Machine-learning estimates, not calculations

formula & theory & remark & W_sep [J/m²] \\
\hline
MnO2(100) (P42/mnm)/BaSe3(100) (P-421m) junction & ML-predicted r2SCAN+rVV10 & - & 0.8 \\
Fm-3m ScS(100) on Pa-3 RuSe2(100) & ML-predicted r2SCAN+rVV10 & this method failed a lab check: work of separation & 1.29 \\